Machine-learning estimates for real and hypothetical materials (not simulated directly).

VN (100)/single-layer PtSe₂ junction / ML-r²SCAN+rVV10 with HSE06 band edges (remark: this method failed a lab check) / electron barrier: 0.52 eV
amorphous AlGaO3 on SiGe / ML-r²SCAN with hybrid band edges (remark: a learned potential made the glass; this method failed a lab check) / electron barrier: 0.64 eV
AlAs₄Ga₃K₄O₁₄ [No. 2], Al and As on each other's sites, charge: 0 / ML-r²SCAN / energy to exchange two nearby atoms: 1.78 eV
niobium (Nb) [No. 229], dilute Ru solute / ML-r²SCAN / heat of solution from its element: -1.14 eV
GeO₆Sn₂ [No. 62] / ML-HSE06 / predicted band gap: 3.15 eV
WPd6Cu5 [Cmmm], (111) surface / ML-r²SCAN / work function: 4.66 eV
amorphous Si78B22 oxynitride with 10% N / ML-r²SCAN (remark: a learned potential made the glass) / static dielectric constant: 3.96
In0.1875Al0.8125P/In0.1875Ga0.8125As0.75Sb0.25 on GaAs(110) / ML-HSE06 + spin-orbit coupling (remark: this method failed a lab check) / electron barrier from the first layer into the second: -0.04 eV
intermetallic V₂Fe₆AgPd [No. 123] / ML-r²SCAN / formation energy: 0.04 eV per atom
ruthenium (Ru) [No. 194], dilute Mg solute / ML-r²SCAN / heat of solution from its element: 0.97 eV
vanadium silicide V₇Si [No. 139], (001) facet / ML-r²SCAN / adsorption energy of OH by r2SCAN: -2.09 eV
B₂K₂MnO₆ [No. 166] / ML-r²SCAN+U / hole mass: 2.54 m_e
MgPtO3 [P-31c], (0001) surface / ML-r²SCAN+rVV10 / ionization energy: 6.62 eV
intermetallic CoNi₅Rh₂ [No. 139], neutral Ni vacancy (VNi), Ni-rich / ML-r²SCAN / formation energy: 1.60 eV
amorphous Co₄₀Nb₃₅Cu₄B₂₁ (at.%) / ML-r²SCAN (remark: a learned potential made the glass; the modulus is about 15% above a fully relaxed glass's) / Young's modulus: 179 GPa
AsInSe₃ [No. 14], (100) facet / ML-r²SCAN / ionization energy: 5.69 eV